formula  space group  theory  Young's modulus [GPa]
NaBaSeHgAs2  Pmma  ML-DFT-PBEsol  41.0
Hf2GeSi  Amm2  ML-DFT-r2SCAN  213
V4Zn3Al2  C2/m  ML-DFT-r2SCAN  165
Cr6Mn16Ge7  Fm-3m  ML-r2SCAN+rVV10  138
CaLaSeS  R3m  ML-r2SCAN+rVV10  101
SbSr2O3ClF2  Pbcm  ML-r2SCAN+rVV10  82
Cs2KSbCl6  Fm-3m  ML-r2SCAN+rVV10  23.8
(C6H16O2N2)(HNp2O6)(NpO3)  P2_1  ML-r2SCAN+rVV10  34.4
Cs2Co2Te3RhSe3  C2  ML-DFT-PBEsol  33.3
SrHCNF2  P21  ML-r2SCAN+D4  58
SrOs2O6  P4_2/mnm  ML-DFT-r2SCAN  186
Ba2SrCaPt  P4/mmm  ML-DFT-r2SCAN  27.7